Surrogate-model predictions for possibly hypothetical materials (not first-principles results)

ML-DFT (r2SCAN) run on Nb dissolved in Au at 700 K finished: free energy of grain boundary segregation = -0.19 eV
ML-DFT (r2SCAN) run on Sb dissolved in Ti at 700 K finished: free energy of grain boundary segregation = -0.31 eV
ML-DFT (r2SCAN) run on P dissolved in Al at 400 K finished: free energy of grain boundary segregation = -0.63 eV
ML-DFT (r2SCAN) run on Tl dissolved in Rh at 600 K finished: free energy of grain boundary segregation = -0.81 eV
ML-DFT (r2SCAN) run on beryllium in hexagonal close-packed cobalt at 650 K finished: free energy of grain boundary segregation = -0.28 eV
ML-DFT (r2SCAN) run on Bi dissolved in Cu at 750 K finished: free energy of grain boundary segregation = -1.02 eV
ML-DFT (r2SCAN) run on Se dissolved in Ni at 850 K finished: free energy of grain boundary segregation = -0.88 eV
ML-DFT (r2SCAN) run on K in Au at 600 K finished: free energy of grain boundary segregation = -0.96 eV
ML-DFT (r2SCAN) run on Sn dissolved in Ti at 500 K finished: free energy of grain boundary segregation = -0.24 eV
ML-DFT (r2SCAN) run on Hf dissolved in Cu at 400 K finished: free energy of grain boundary segregation = -0.88 eV
ML-DFT (r2SCAN) run on La in Ru at 800 K finished: free energy of grain boundary segregation = -1.59 eV
ML-DFT (r2SCAN) run on lithium in hexagonal close-packed cobalt at 600 K finished: free energy of grain boundary segregation = -0.20 eV
ML-DFT (r2SCAN) run on Sn dissolved in Mo at 850 K finished: free energy of grain boundary segregation = -0.89 eV
ML-DFT (r2SCAN) run on Au dissolved in Cu at 400 K finished: free energy of grain boundary segregation = -0.34 eV
ML-DFT (r2SCAN) run on N in Cu at 450 K finished: free energy of grain boundary segregation = -0.66 eV
ML-DFT (r2SCAN) run on Na in Ag at 900 K finished: free energy of grain boundary segregation = -0.23 eV